Estimated by a model fitted to DFT

With surrogate HSE06, we obtain for substitutional Sc on the Al site next to substitutional W on the Al site (ScAl–WAl) in 2H-aluminum nitride a binding energy (positive if they attract) (between neutral defects) of 0.24 eV.
With ML-estimated HSE06, we obtain for substitutional P on the O site next to F in an interstitial position (P_{O}–F_{i}) in alpha-aluminium oxide a binding energy (positive if they attract) (Fermi level at the conduction band's bottom) of 0.09 eV.
Calculations on P on Si's site next to interstitial Co in zinc-blende SiGe (F-43m) (an ordered alloy) with ML-estimated HSE06 yield a binding energy (positive if they attract) (Fermi level at the conduction band's bottom) of 0.31 eV.
With surrogate HSE06, we obtain for substitutional Mn on the Ga site next to substitutional S on the N site (MnGa–SN) in wurtzite gallium(III) nitride (P63mc) a binding energy (positive if they attract) (Mn_Ga(-1) + S_N(+1) → Mn_Ga–S_N(0)) of 0.85 eV.
Calculations on substitutional F on the O site next to substitutional S on the O site (FO–SO) in monoclinic zirconium oxide (P21/c) with ML-HSE06 yield a binding energy (positive if they attract) (Fermi level at mid-gap) of 0.23 eV.
Calculations on substitutional Cd on the Hf site next to substitutional Lu on the Hf site (CdHf–LuHf) in monoclinic hafnium dioxide (P21/c) with surrogate HSE06 yield a binding energy (positive if they attract) (Cd_Hf(0) + Lu_Hf(0) → Cd_Hf–Lu_Hf(0)) of 0.84 eV.
With surrogate HSE06, we obtain for a vacancy of In next to interstitial K in zinc-blende InP (F-43m) a binding energy (positive if they attract) (v_In(-2) + K_i(+1) → v_In–K_i(-1)) of 1.19 eV.
With ML-predicted HSE06, we obtain for substitutional Cr on the C site next to substitutional Sb on the Si site (CrC–SbSi) in 3C-silicon carbide a binding energy (positive if they attract) (between neutral defects) of 0.39 eV.
Calculations on substitutional Fe on the Ga site next to substitutional Ge on the Ga site (FeGa–GeGa) in CuAu-I ordered InGaAs2 (P-4m2) (modeled as an ordered alloy) with ML-HSE06 yield a binding energy (positive if they attract) (Fermi level at the conduction band's bottom) of 0.28 eV.
With surrogate HSE06, we obtain for N on O's site next to Y on Hf's site in HfZrO4 (Pc) (an ordered alloy) a binding energy (positive if they attract) (N_O(+3) + Y_Hf(-1) → N_O–Y_Hf(+2)) of 0.59 eV.
Calculations on S on O's site next to interstitial Cr in wurtzite ZnO (P63mc) with ML-estimated HSE06 yield a binding energy (positive if they attract) (between neutral defects) of 0.09 eV.
With ML-HSE06, we obtain for Cl in an interstitial position next to Na in an interstitial position (Cl_{i}–Na_{i}) in diamond cubic silicon a binding energy (positive if they attract) (Cl_i(0) + Na_i(+1) → Cl_i–Na_i(+1)) of 0.31 eV.
Calculations on substitutional Ge on the In site next to substitutional S on the O site (GeIn–SO) in bixbyite indium sesquioxide with ML-HSE06 yield a binding energy (positive if they attract) (Ge_In(+1) + S_O(+2) → Ge_In–S_O(+3)) of -0.08 eV.
With ML-estimated HSE06, we obtain for substitutional Lu on the Ga site next to substitutional P on the O site (LuGa–PO) in monoclinic gallia a binding energy (positive if they attract) (Lu_Ga(0) + P_O(+1) → Lu_Ga–P_O(+1)) of -0.22 eV.
Calculations on Al on Si's site next to Cl on N's site in Si2N2O (Cmc21) with surrogate HSE06 yield a binding energy (positive if they attract) (between neutral defects) of 3.8 eV.
With ML-predicted HSE06, we obtain for substitutional Zn on the Si site next to a missing Si atom (ZnSi–VSi) in beta-silicon nitride a binding energy (positive if they attract) (Zn_Si(-2) + v_Si(-4) → Zn_Si–v_Si(-6)) of -2.57 eV.